crystalline Ti3Hf on amorphous ZrO2 was studied in ML-r2SCAN (remark: a learned potential made the glass), where its unrelaxed work of adhesion equals 4.87 J/m².